Gd2IrO6 (P2_12_12_1), missing Gd atom, in the growth that favours it most; ML-r2SCAN with HSE06 band edges (remark: further charges may be stable); defect formation energy at mid-gap: 4.14 eV
ML ZrNCl/NiSi2(111); ML-r2SCAN+rVV10 with HSE06 band edges (remark: this method failed a lab check); n-type SBH: 0.25 eV
Tl-doped Al at 400 K; ML-r2SCAN meta-GGA; segregation free energy at grain boundaries (ΔF_seg): -0.77 eV
MgSc2SiS6 (P-1); ML-r2SCAN meta-GGA; estimated energy band gap: 1.97 eV
V6NbW3 (P4/mmm), (105) surface plane; ML-r2SCAN meta-GGA; E_surf: 2.82 J/m^2
KIn3C2 (Immm); ML-r2SCAN meta-GGA; plasma energy ħω_p: 3.64 eV
Ir(111) on ScN(001) (rock salt structure); ML-r2SCAN+rVV10 with HSE06 band edges; n-type SBH: 0.08 eV
Au2MgSiTe4 (Pmn2_1), (010) surface plane; ML-r2SCAN+rVV10; E_surf: 0.21 J/m^2